This document contains no calculations or measurements, only machine-learned estimates of what each named method would give. Some random noise has been added.

Result for the WNi$_{4}$/Si(110) heterointerface hosting Te on the Si sublattice (remark: an idealized interface), ML-predicted DFT-r2SCAN level, interface segregation energy: -1.95 eV.
Evaluating the relaxed work of separation (impurity left on the energetically preferred surface) for Ta(110)/YTaO$_{4}$(010) with 2.8e14 atoms/cm² of Cr between film and substrate (remark: this method failed a lab check: a work of adhesion's change between two substrates) with ML-predicted r2SCAN+rVV10 gives 1.1 J m⁻².
If ML-predicted DFT-r2SCAN is used for the NiGa (CsCl type)/Si(100) heterointerface hosting one vanadium atom in an interstitial position (remark: an idealized interface), the resulting dopant segregation energy (positive if the dopant prefers the semiconductor interior to every interface site) is about -1.6 eV.
The association energy for neutral defects (energy cost of separating the pair) obtained with ML-predicted DFT-HSE06 for a complex of a Bi substitutional on Y and a Ca substitutional on Y in cubic O3Y2 (Ia-3, No. 206) is about 4.0 eV.
The value we adopt for the ML-predicted DFT-r2SCAN interfacial segregation energy (energy at the preferred interface site, taking the semiconductor interior as zero) of C occupying one Si site at an interface site in the TiNi/SiGe(110) stack (remark: an idealized interface) is -0.6 eV.
ML-predicted DFT-r2SCAN predicts the relaxed work of separation for a film of Ag(111) on LaGaO$_{3}$(010) with an amount of C equivalent to 0.62 ML at the interface (remark: not checked against measurements) to be about 0.2 J m⁻².
Turning to the Cr_i defect attached to the dopant-decorated vacancy In2V in diamond cubic Si (No. 227), the ML-predicted DFT-HSE06 incremental binding energy (separate cluster and interstitial minus the combined complex, all neutral) amounts to 1.6 eV.
Method: ML-predicted DFT-r2SCAN; property: interfacial segregation energy (energy at the preferred interface site, taking the semiconductor interior as zero); structure: the Y$_{2}$In/Si(100) heterointerface hosting the Ge_Si substitutional defect (remark: an idealized interface); value: -0.2 eV.
Checked the ML-predicted DFT-r2SCAN interfacial work of separation for Cr(110) on VSi-ended V$_{3}$Si(001) with 0.42 ML of F where the two meet (remark: not checked against measurements) and got 2.9 J m⁻².
For an extra C atom between lattice sites where Ir meets Si(100) (remark: an idealized interface), the interfacial segregation energy (energy at the preferred interface site, taking the semiconductor interior as zero) at the ML-predicted DFT-r2SCAN level of theory is -2.6 eV.
Here the binding energy E_b (neutral defects, positive if bound) for a Ni–Sn defect pair (Ni_i–Sn_Ga) in monoclinic gallium oxide is given by ML-predicted DFT-HSE06 as 0.4 eV.
